Machine-learning estimates for possibly hypothetical materials:

Task: estimate the ML-DD-RSH-CAM result for a vacant O site in rhombohedral Ge₂OSe [R3m] (remark: further charges may be stable).
Answer: (0/1-) CTL above the VBM 1.0 eV

Task: estimate the ML-HSE06 result for Li on Cd's site in CdInAsS [R3m] (remark: further charges may be stable).
Answer: (0/1-) CTL above the VBM 0.0 eV

Q: What does ML-HSE06 give for a vacant As site in triclinic Be₃TiLi₁₁Ge₃As₁₁ [P1] (remark: further charges may be stable)?
A: The (0/1-) CTL above the VBM is 0.8 eV.

Q: What does ML-r2SCAN with HSE06 band edges give for a vacant O site in tetragonal Hf₁₅SiO₃₂ [I4̄2m] (remark: further charges may be stable)?
A: The (0/1-) CTL above the VBM is 5.4 eV.

Q: What does ML-r2SCAN with HSE06 band edges give for a Ni-on-Hf substitution in tetragonal HfSr₂O₄ [I4/mmm] (remark: further charges may be stable)?
A: The (0/1-) CTL above the VBM is 1.6 eV.

Task: estimate the ML-r2SCAN with HSE06 band edges result for a Se-on-Zn antisite defect in tetragonal zinc indium selenide [I4̄] (remark: further charges may be stable).
Answer: (0/1-) CTL above the VBM 1.6 eV

Q: What does ML-DD-RSH-CAM give for a C-on-P substitution in orthorhombic AsP₂ [Pbam] (remark: further charges may be stable)?
A: The (0/1-) CTL above the VBM is 0.6 eV.

Q: What does ML-r2SCAN+rVV10 with HSE06 band edges give for H in an interstitial position in monoclinic palladium selenite [P2₁/m] (remark: further charges may be stable)?
A: The (0/1-) CTL above the VBM is 1.9 eV.

Q: What does ML-r2SCAN with HSE06 band edges give for a W-on-Zr substitution in polar orthorhombic zirconia (remark: further charges may be stable)?
A: The (0/1-) CTL above the VBM is 4.6 eV.

Task: estimate the ML-r2SCAN+rVV10 with HSE06 band edges result for a Mg-on-S antisite defect in orthorhombic Ga₄MgS₇ [Pmn2₁] (remark: further charges may be stable).
Answer: (0/1-) CTL above the VBM 2.8 eV

Q: What does ML-HSE06 give for a vacant Mn site in tetragonal Mn₂GaSbS₄ [I4̄2m] (remark: further charges may be stable)?
A: The (0/1-) CTL above the VBM is 0.5 eV.

Q: What does ML-r2SCAN with HSE06 band edges give for Na vacancy in NaCaPO4 [P21/c] (remark: further charges may be stable)?
A: The (0/1-) CTL above the VBM is 1.6 eV.

Task: estimate the ML-HSE06 result for a C-on-P substitution in orthorhombic BTeP₃ [Pnma] (remark: further charges may be stable).
Answer: (0/1-) CTL above the VBM 0.1 eV

Task: estimate the ML-r2SCAN with HSE06 band edges result for Mg on Y's site in YSb3O9 [P21/m] (remark: further charges may be stable).
Answer: (0/1-) CTL above the VBM 1.2 eV

Q: What does ML-r2SCAN with HSE06 band edges give for a Th-on-Al substitution in monoclinic Al₇BN₈ [Cm] (remark: further charges may be stable)?
A: The (0/1-) CTL above the VBM is 4.5 eV.

Q: What does ML-r2SCAN with HSE06 band edges give for a Pt-on-Mg substitution in zincblende magnesium sulfide (remark: further charges may be stable)?
A: The (0/1-) CTL above the VBM is 3.0 eV.

Task: estimate the ML-DD-RSH-CAM result for an Y-on-Al antisite defect in orthorhombic AlYCa₂Se₅ [Cmc2₁] (remark: further charges may be stable).
Answer: (0/1-) CTL above the VBM 2.8 eV

Task: estimate the ML-DD-RSH-CAM result for a vacant P site in tetragonal cadmium diphosphide [P4₃2₁2] (remark: further charges may be stable).
Answer: (0/1-) CTL above the VBM 1.1 eV

Task: estimate the ML-r2SCAN with HSE06 band edges result for K on Ba's site in BaZnSi3P4 [P21/m] (remark: further charges may be stable).
Answer: (0/1-) CTL above the VBM 0.0 eV

Q: What does ML-HSE06 give for an Al-on-Si substitution in trigonal SnSiO₄ [P3₁21] (remark: further charges may be stable)?
A: The (0/1-) CTL above the VBM is 1.4 eV.

Task: estimate the ML-r2SCAN+rVV10 with HSE06 band edges result for a Be-on-Hg substitution in orthorhombic CdHg₃S₄ [Pmn2₁] (remark: further charges may be stable).
Answer: (0/1-) CTL above the VBM 1.4 eV

Task: estimate the ML-r2SCAN with HSE06 band edges result for a Li-on-Ca substitution in tetragonal CaSrO₂ [I4₁/amd] (remark: further charges may be stable).
Answer: (0/1-) CTL above the VBM 0.9 eV

Task: estimate the ML-DD-RSH-CAM result for S vacancy in In3Ga8AsH4S8 [P-42m] (remark: further charges may be stable).
Answer: (0/1-) CTL above the VBM 2.1 eV

Task: estimate the ML-r2SCAN with HSE06 band edges result for a Si-on-P substitution in cubic Ga₃InP₄ [P4̄3m] (remark: further charges may be stable).
Answer: (0/1-) CTL above the VBM 0.2 eV

Q: What does ML-HSE06 give for a vacant Ge site in monoclinic CaGe₄S₉ [C2] (remark: further charges may be stable)?
A: The (0/1-) CTL above the VBM is 2.1 eV.

Q: What does ML-r2SCAN with HSE06 band edges give for a Pt-on-Ti substitution in cubic titanium orthosilicate [F4̄3m] (remark: further charges may be stable)?
A: The (0/1-) CTL above the VBM is 4.1 eV.

Task: estimate the ML-DD-RSH-CAM result for a vacant P site in orthorhombic SnP₂ [Pbam] (remark: further charges may be stable).
Answer: (0/1-) CTL above the VBM 0.8 eV

Q: What does ML-HSE06 give for a Mg-on-In substitution in cubic Al₃InAs₄ [P4̄3m] (remark: further charges may be stable)?
A: The (0/1-) CTL above the VBM is 0.1 eV.

Task: estimate the ML-r2SCAN with HSE06 band edges result for a C-on-N substitution in orthorhombic SrSi₆N₈ [Imm2] (remark: further charges may be stable).
Answer: (0/1-) CTL above the VBM 1.6 eV

Task: estimate the ML-DD-RSH-CAM result for a N-on-P substitution in orthorhombic Zn₇P₁₀ [Fdd2] (remark: further charges may be stable).
Answer: (0/1-) CTL above the VBM 1.9 eV

Task: estimate the ML-DD-RSH-CAM result for a vacant P site in orthorhombic CdSiAsP [I2₁2₁2₁] (remark: further charges may be stable).
Answer: (0/1-) CTL above the VBM 0.8 eV

Q: What does ML-HSE06 give for an Ag-on-Be substitution in hexagonal beryllium oxide [P6₃mc] (remark: further charges may be stable)?
A: The (0/1-) CTL above the VBM is 2.9 eV.